Estimates, from a fitted model

compound | ML-estimated E_g [electron volts]
RbNaSe, 2.70
NbN2H (P212121), 2.18
InP0.99Sb0.01, 1.33
Ca0.94Sr0.06S, 4.46
platinum difluoride (PtF2), 2.64
Rb4Sn3PbI12, 1.32
Cu0.3Li0.7GaO2, 3.05
Sr8Al10Fe12O41, 2.38